rhombohedral SrLa2SnO6 (R-3) by ML-r2SCANh (remark: without LO-TO splitting) -> highest optical phonon frequency at Γ 633 1/cm
orthorhombic Cs3PS4 (Pnma) by ML-r2SCAN meta-GGA -> hole effective mass mp* 5.6 m0